Estimated by a model fitted to DFT

[ML-estimated HSE06] bulk 2H-WS2, +1 state of P interstitial: migration enthalpy = 1.02 eV
[estimated HSE06] β-Ga2O3, Hf on Ga's site next to Mo on Ga's site: binding energy (positive if they attract) (Hf_Ga(+1) + Mo_Ga(+2) → Hf_Ga–Mo_Ga(+3)) = -0.69 eV
[ML-predicted HSE06] low quartz (SiO2), Nb replacing a Si atom next to Y at a Si site (remark: shallow levels aren't counted): transition level above valence band (+2/+1) = 0.37 eV
[ML-HSE06] alpha-GaN, N vacancy next to interstitial Cu (remark: shallow levels aren't counted): +2/+1 charge-state transition energy above the VBM = 2.26 eV